| Crystal | Symmetry | System | Functional | Remark | IP [eV] |
|---|---|---|---|---|---|
| Ti₃MgSm₂Sr₂O₁₂ (112̄6) | R3̄m, rhombohedral | - | ML-r2SCAN meta-GGA | 4f levels left out | 6.04 |
| MgThSe3 | Cmcm | (010) surface | ML-r2SCAN meta-GGA | - | 5.65 |
| UCaRb₂Se₄ (103̄) | P2/m, monoclinic | - | ML-r²SCAN+rVV10 | - | 3.68 |
| AsTeSe3 | P-1 | (10-1) surface | ML-r²SCAN+rVV10 | - | 5.13 |
| Li₂GeO₃ (101) | Cc, monoclinic | - | ML-r2SCAN meta-GGA | - | 6.36 |
| Sn₅CaTe₆ (100) | C2/m, monoclinic | - | ML-r²SCAN+rVV10 | - | 4.32 |
| SrMg2BiSb | P3m1 | (11-20) surface | ML-r²SCAN+rVV10 | - | 4.20 |
| MgPbCl₆ (0001) | P3̄1c, trigonal | - | ML-r2SCAN meta-GGA | - | 8.67 |
| LaGeTe3 | R-3 | (01-12) surface | ML-r²SCAN+rVV10 | - | 5.23 |
| BaCu17WO13 | Pm | (111) surface | ML-r2SCAN meta-GGA | - | 4.48 |
| ZrRb₂As₂ (112) | P4̄m2, tetragonal | - | ML-r²SCAN+rVV10 | - | 2.80 |
| Nb₄Ga₄Sr₇CaO₂₄ (112̄0) | P3m1, trigonal | - | ML-r2SCAN meta-GGA | - | 6.41 |
| Mg₃CaO₄ (100) | Pm3̄m, cubic | - | ML-r²SCAN+rVV10 | - | 4.52 |
| CrCu₂O₅ (001) | C2/c, monoclinic | - | ML-r²SCAN+U | - | 7.25 |
| LaTaO4 | Cmc21 | (010) surface | ML-r2SCAN meta-GGA | - | 6.54 |
| Sn₄O₉P₂ (104̄) | P1̄, triclinic | - | ML-r²SCAN+rVV10 | - | 5.81 |